Compound & Symmetry & Functional & Adsorption energy of N by RPBE [eV] \\
\hline
orthorhombic CuWGa2(111) surface & No. 59 & ML-RPBE & -0.67 \\